# ML estimates for possibly hypothetical materials (not simulated directly)

With ML-HSE06+D3, we obtain for Cs2KCl3 (cesium potassium chloride) (P-3m1) an energy of formation of -2.18 eV per atom.
With ML-r²SCAN+rVV10, we obtain for a NbSe2 contact to single-layer GaSe a unrelaxed work of separation of 0.26 J/m².
With ML-r²SCAN and r²SCAN+rVV10, we obtain for Ba2SnTe2O2 (Ama2) a static permittivity of 12.0.
Calculations on a neodymium dopant on a germanium site in alpha-germanium nitride with ML-r²SCAN with HSE06 band edges (remark: further charges may be stable; 4f levels left out) yield a transition level above valence band (0/-1) of 1.04 eV.
Calculations on the InGaSb (In fraction 0.375)/ZnSTe (Te fraction 0.625) heterojunction, coherently strained to (001)-oriented MgS0.125Se0.875 with ML-HSE06 + SOC (remark: this method failed a lab check) yield an electron barrier from the first layer into the second of 0.27 eV.
Calculations on the (10-1) face of CoPtB2 (cobalt platinum boride) (P2_1/m) with ML-RPBE yield an adsorption energy of OH by RPBE of -0.48 eV.
With ML-HSE06, we obtain for amorphous Se89La8Mg3 oxynitride with 26% N (remark: a learned potential made the glass) a predicted gap with tail states of 3.40 eV.
With ML-r²SCAN+rVV10, we obtain for the (011) face of K2CdGeO4 (Pca2_1) an ionization potential of 4.40 eV.
With ML-r²SCAN, we obtain for an amorphous SiO2/HfO2 gate stack with 75% Ta–25% Sr oxide dipole layer (remark: a learned potential made the glass; this method failed a lab check; the HfO2 is largely crystalline) a threshold shift of -0.440 V.
Calculations on I in Al at 800 K with ML-r²SCAN yield a free energy of segregation to grain boundaries of -1.76 eV.
Calculations on a neutral Ta vacancy defect (Vac_Ta) in NaTaIr2 intermetallic (Immm) (in the tantalum-rich limit) with ML-r²SCAN yield a defect formation energy of 3.92 eV.
Calculations on a neutral O vacancy in Hf2O(SbO4)2 (Cmce) (O-rich) with ML-r²SCAN yield a defect formation energy of 2.66 eV.
Calculations on a TiAl3 contact to 6H-SiC(000-1) with ML-r²SCAN with HSE06 band edges (remark: this method failed a lab check) yield an electron barrier of 2.02 eV.
With ML-r²SCAN on a learned potential's paths, we obtain for vacancy-mediated Rh self-diffusion in Ga2CuBiRhO7 (C2/m) (ion charge: 3, path: the easiest) a migration barrier of 2.64 eV.
With ML-r²SCAN+rVV10 with HSE06 band edges, we obtain for RbH(100) (Fm-3m) on Na2Se(110) (Fm-3m) a valence offset (film less substrate) of -0.30 eV.
With ML-DD-RSH-CAM, we obtain for substitutional Ag on the In site (Ag_In) in LiInTe2 (lithium indium telluride) (Pna2_1) (remark: further charges may be stable) a transition level above valence band (+1/0) of 0.29 eV.